Fm-3m CsF(110) on F-43m InSb(110) / ML-r2SCAN+rVV10 with HSE06 band edges / valence band offset Ev(CsF) − Ev(InSb): -4.6 eV